Calculated results with some random noise added

[approximate hybrid DFT (HSE06)] m-HfO2, F_O-Sc_Hf: (+1/0) level relative to the valence band maximum = 0.36 eV